Estimates, from a fitted model

ML-estimated Young modulus [GPa]:
Nb2.01Mn0.99 is 173
Ti0.94Cr0.06C0.98 is 457
SnGa4Tl3Al3Se13 is 37.4
holmium tungsten nitride HoWN2 is 349
aluminum hydride AlH2 is 38.3
P2Ti is 238
Ge0.93Si0.07O2 is 93
titanium tungsten carbide Ti0.58W0.42C is 519
niobium manganese silicide Nb2.25Mn0.75Si is 282
Zr0.9Mn0.1 intermetallic is 94
Ca0.42Pd4Sb9.17Sn2.83 is 82
Zr0.8Na0.2Ni intermetallic is 96
Nb0.46Re2.54 is 360
zirconium rhodium antimonide Zr2Rh12Sb7 is 165
Ni6La6Ca3TeO21 is 174
AsC4NbZr4 is 313